Estimates for ideal, clean interfaces

formula; method; remark; result
tetragonal Mo3B2(110) deposited on hexagonal Ru(10-10); surrogate r2SCAN+rVV10; -; work of separation per unit area 6.09 J/m²
Al(111) on IrO2(110) (rutile structure); surrogate r2SCAN+rVV10; this method has passed no lab check, and failed one on pairs that react; interface separation energy 3.52 J/m²
cubic TiW(100) [bcc (100)] deposited on tetragonal Ba4As2O(001); surrogate r2SCAN+rVV10; this method failed a lab check: work of separation; work of separation per unit area 1.38 J/m²
tetragonal SrCu2O2(101) deposited on trigonal GaPO4(0001); surrogate r2SCAN+rVV10; -; work of separation per unit area 2.05 J/m²
fcc Co(111) deposited on cubic InP(100); surrogate r2SCAN+rVV10; this method failed a lab check: work of separation; work of separation per unit area 2.47 J/m²
cubic HoTl(111) deposited on cubic CdF2(110); surrogate r2SCAN+rVV10; this method failed a lab check: work of separation; work of separation per unit area 2.92 J/m²
monoclinic TiO(201) deposited on cubic SrS(100); surrogate r2SCAN+rVV10; this method failed a lab check: work of separation; work of separation per unit area 1.16 J/m²
hexagonal Pd2Si(10-10) deposited on monoclinic ZnSiO3(110); surrogate r2SCAN+rVV10; this method failed a lab check: work of separation; work of separation per unit area 1.51 J/m²
Pbcn W2C(010) on P-3m1 TiSe2(0001); surrogate r2SCAN+rVV10; -; work of separation per unit area 1.74 J/m²
Fm-3m Pt(111) on P6222 NbGe2(0001); surrogate r2SCAN+rVV10; -; work of separation per unit area 4.7 J/m²
Fd-3m LaPt2(110) on P63/mmc Ti2InN(0001); surrogate r2SCAN+rVV10; -; work of separation per unit area 4.08 J/m²
Fm-3m ScAs(100) on P-3m1 Ce2N2Se(01-11); surrogate r2SCAN+rVV10; this method failed a lab check: work of separation; work of separation per unit area 1.55 J/m²